Surrogate-model predictions for known or invented materials (not first-principles results):

an ML model of a dielectric-dependent hybrid + spin-orbit coupling gives the β-(In<sub>0.125</sub>Ga<sub>0.875</sub>)<sub>2</sub>O<sub>3</sub>–β-AlIn<sub>0.5</sub>Ga<sub>0.5</sub>O<sub>3</sub> heterointerface, strained to β-Al<sub>0.75</sub>Ga<sub>1.25</sub>O<sub>3</sub> (010) (remark: this method failed a lab check) a CBO (β-AlIn<sub>0.5</sub>Ga<sub>0.5</sub>O<sub>3</sub> relative to β-In<sub>0.25</sub>Ga<sub>1.75</sub>O<sub>3</sub>) of 0.24 eV. an ML model of a dielectric-dependent hybrid + spin-orbit coupling gives the β-Al<sub>0.25</sub>In<sub>0.5</sub>Ga<sub>1.25</sub>O<sub>3</sub>–β-Al<sub>0.5</sub>In<sub>0.5</sub>GaO<sub>3</sub> heterointerface, strained to β-Al<sub>0.75</sub>In<sub>0.5</sub>Ga<sub>0.75</sub>O<sub>3</sub> (−201) (remark: this method failed a lab check) a CBO (β-Al<sub>0.5</sub>In<sub>0.5</sub>GaO<sub>3</sub> relative to β-Al<sub>0.25</sub>In<sub>0.5</sub>Ga<sub>1.25</sub>O<sub>3</sub>) of 0.13 eV. an ML model of a dielectric-dependent hybrid + spin-orbit coupling gives the BaHf<sub>0.5</sub>Sn<sub>0.5</sub>O<sub>3</sub>–KTa<sub>0.75</sub>Nb<sub>0.25</sub>O<sub>3</sub> heterointerface, strained to BaTiO<sub>3</sub> (001) (remark: this method failed a lab check) a CBO (KTa<sub>0.75</sub>Nb<sub>0.25</sub>O<sub>3</sub> relative to BaHf<sub>0.5</sub>Sn<sub>0.5</sub>O<sub>3</sub>) of -3.04 eV. an ML model of a dielectric-dependent hybrid + spin-orbit coupling predicts that β-In0.25Ga1.75O3/β-Al0.25In0.25Ga1.5O3 on β-AlGaO3(010) (remark: this method failed a lab check) has a CBO (β-Al<sub>0.25</sub>In<sub>0.25</sub>Ga<sub>1.5</sub>O<sub>3</sub> relative to β-In<sub>0.25</sub>Ga<sub>1.75</sub>O<sub>3</sub>) of 0.24 eV. an ML model of a dielectric-dependent hybrid + spin-orbit coupling gives SrHf0.75Sn0.25O3/PbSn0.5Ti0.5O3 on LSAT(001) (remark: this method failed a lab check) a CBO (PbSn<sub>0.5</sub>Ti<sub>0.5</sub>O<sub>3</sub> relative to SrHf<sub>0.75</sub>Sn<sub>0.25</sub>O<sub>3</sub>) of -2.23 eV. an ML model of a dielectric-dependent hybrid + spin-orbit coupling gives the β-Al<sub>0.5</sub>In<sub>0.25</sub>Ga<sub>1.25</sub>O<sub>3</sub>–β-(Al<sub>0.75</sub>Ga<sub>0.25</sub>)<sub>2</sub>O<sub>3</sub> heterointerface, strained to β-Ga<sub>2</sub>O<sub>3</sub> (001) (remark: this method failed a lab check) a CBO (β-Al<sub>1.5</sub>Ga<sub>0.5</sub>O<sub>3</sub> relative to β-Al<sub>0.5</sub>In<sub>0.25</sub>Ga<sub>1.25</sub>O<sub>3</sub>) of 1.07 eV. an ML model of a dielectric-dependent hybrid + spin-orbit coupling predicts that the KSbO<sub>3</sub>–Ca<sub>0.5</sub>Pb<sub>0.5</sub>Hf<sub>0.75</sub>Ti<sub>0.25</sub>O<sub>3</sub> heterointerface, strained to KTaO<sub>3</sub> (001) (remark: this method failed a lab check) has a CBO (Ca<sub>0.5</sub>Pb<sub>0.5</sub>Hf<sub>0.75</sub>Ti<sub>0.25</sub>O<sub>3</sub> relative to KSbO<sub>3</sub>) of 3.31 eV. an ML model of a dielectric-dependent hybrid + spin-orbit coupling gives the PbTiO<sub>3</sub>–Ca<sub>0.5</sub>Pb<sub>0.5</sub>ZrO<sub>3</sub> heterointerface, strained to SrTiO<sub>3</sub> (001) (remark: this method failed a lab check) a CBO (Ca<sub>0.5</sub>Pb<sub>0.5</sub>ZrO<sub>3</sub> relative to PbTiO<sub>3</sub>) of 1.98 eV. an ML model of a dielectric-dependent hybrid + spin-orbit coupling predicts that the β-(Al<sub>0.25</sub>Ga<sub>0.75</sub>)<sub>2</sub>O<sub>3</sub>–β-(Al<sub>0.75</sub>In<sub>0.25</sub>)<sub>2</sub>O<sub>3</sub> heterointerface, strained to β-Al<sub>0.25</sub>In<sub>0.25</sub>Ga<sub>1.5</sub>O<sub>3</sub> (010) (remark: this method failed a lab check) has a CBO (β-Al<sub>1.5</sub>In<sub>0.5</sub>O<sub>3</sub> relative to β-Al<sub>0.5</sub>Ga<sub>1.5</sub>O<sub>3</sub>) of 0.37 eV. an ML model of a dielectric-dependent hybrid + spin-orbit coupling gives SrZrO3/BaSnO3 on PbSnO3(001) (remark: this method failed a lab check) a CBO (BaSnO<sub>3</sub> relative to SrZrO<sub>3</sub>) of -2.72 eV. an ML model of a dielectric-dependent hybrid + spin-orbit coupling gives the β-Al<sub>0.75</sub>In<sub>0.25</sub>GaO<sub>3</sub>–β-(Al<sub>0.75</sub>In<sub>0.25</sub>)<sub>2</sub>O<sub>3</sub> heterointerface, strained to β-Al<sub>0.75</sub>In<sub>0.25</sub>GaO<sub>3</sub> (−201) (remark: this method failed a lab check) a CBO (β-Al<sub>1.5</sub>In<sub>0.5</sub>O<sub>3</sub> relative to β-Al<sub>0.75</sub>In<sub>0.25</sub>GaO<sub>3</sub>) of 0.49 eV. an ML model of a dielectric-dependent hybrid + spin-orbit coupling gives AgNbO3/KTaO3 on PbTiO3(001) (remark: this method failed a lab check) a CBO (KTaO<sub>3</sub> relative to AgNbO<sub>3</sub>) of 0.61 eV.